Formula & Symmetry & Functional & Bulk modulus K [GPa] \\
\hline
monoclinic Zr$_4$GeTe$_4$ & #12 & ML-r²SCAN+rVV10 & 59 \\
monoclinic C$_6$H$_{14}$SrClN$_2$O$_4$ & #11 & ML-r²SCAN+rVV10 & 23.4 \\